A fitted model's guesses for known or invented materials (not first-principles results).

Calculations on an amorphous Hf₀.₉La₀.₁O₁.₉₅ gate dielectric on ML MoS₂ with ML-r2SCAN with hybrid band edges (remark: a learned potential made the glass; this method failed a lab check) yield an electron barrier of 2.6 eV.
Calculations on Sr5InAl5 [P-6m2] with ML-r2SCAN meta-GGA yield a formation energy of -0.3 eV per atom.
With ML-HSE06 hybrid DFT, we obtain for In on Zn's site in AgZn3InS5 [P1] (remark: further charges may be stable) a transition level above valence band (+1/0) of 2.4 eV.
With ML-r2SCAN meta-GGA, we obtain for the (201̄) surface plane of As₂Ir₃ [C2/c, #15] an adsorption energy of H by r2SCAN of -0.5 eV.
Calculations on Na2Zr(IO3)6 [R-3] with ML-r2SCAN meta-GGA yield a mean electron effective mass of 2.4 electron masses.
With ML-r2SCAN+rVV10, we obtain for the (0001) surface of Ca2RuGa [R3m] a surface energy of 0.4 J/m².
Calculations on the (10-10) surface of Cs2SnP [P63/mmc] with ML-DFT-LDA yield a work function of 1.8 eV.
With ML-r2SCAN meta-GGA, we obtain for a WFe gate electrode on amorphous HfO₂ (remark: a learned potential made the glass; this method failed a lab check) an effective work function of 4.0 eV.